Surrogate-model predictions

With ML-predicted r2SCAN+rVV10, we obtain for the trigonal Sm2O2S(0001)/InSe(0001) (P63/mmc) interface a work of separation of 0.41 J/m².
Calculations on the tetragonal YPO4(110)/cubic KZnF3(110) interface with ML-predicted r2SCAN+rVV10 yield a work of separation of 0.82 J/m².
Calculations on the hexagonal CaAgP(10-10)/trigonal SrMg2N2(0001) interface with ML-predicted r2SCAN+rVV10 yield a work of separation of 1.15 J/m².
Calculations on the tetragonal PtS(100)/orthorhombic K2PtS2(011) interface with ML-predicted r2SCAN+rVV10 yield a work of separation of 1.27 J/m².
With ML-predicted r2SCAN+rVV10, we obtain for the cubic PdAs2(100)/tetragonal Ni3P(100) interface a work of separation of 2.48 J/m².
With ML-predicted r2SCAN+rVV10, we obtain for the hexagonal MnAs(10-10)/cubic SrS(100) interface (remark: this method failed a lab check: work of separation) a work of separation of 0.44 J/m².
Calculations on the tetragonal CaCrO4(100)/trigonal InSiTe3(0001) interface with ML-predicted r2SCAN+rVV10 yield a work of separation of 0.31 J/m².
With ML-predicted r2SCAN+rVV10, we obtain for the orthorhombic V3B4(001)/cubic NbO(100) interface a work of separation of 6.77 J/m².